Lu4Cu4Mn3FeSc4O20 [No. 1]
functional: ML-r2SCAN
m_h: 9.9 m0

CeZr3O8 [No. 2], at 300 kelvin
functional: ML-r2SCAN
isotopically pure lattice thermal conductivity: 3.9 W/mK

Y12Pt4CN [No. 2], neutral missing N atom, N-rich chemical potentials
functional: ML-r2SCAN
defect formation energy: 3.72 eV

KPtSb [P213], (110) surface
functional: ML-RPBE
E_ads of COOH (RPBE): -0.74 eV

Nb4Ga2Si2B5 [Pmmn], neutral Si vacancy, Si-rich
functional: ML-r2SCAN
defect formation energy: 0.35 eV

Co2IrPt6 [No. 164]
functional: ML-r2SCAN
shear modulus G: 95 GPa

CaSn2Br6 [No. 166]
functional: ML-r2SCAN+rVV10
effective mass of electrons: 0.51 m0

Fm-3m KCl (100)/Ia-3 Pr2O3 (110) interface
functional: ML-r2SCAN+rVV10 with HSE06 band edges
remark: 4f levels left out
valence band offset of KCl with respect to Pr2O3: -1.56 eV